Surrogate-model predictions

- RuO₂(100)/Ca₂Ta₂O₇(110): ML-estimated r2SCAN+rVV10 (remark: this method failed a lab check: work of separation) work of separation 0.9 J/m²
- Nb(110)/Na₃OCl(110): ML-estimated r2SCAN+rVV10 (remark: this method failed a lab check: work of separation) work of separation 1.2 J/m²